Compound	Symmetry	Theory	Interband part of Im ε(ω) at a photon energy of 2 eV
Ge15Ga	P-6m2, hexagonal	ML-r2SCAN	9.9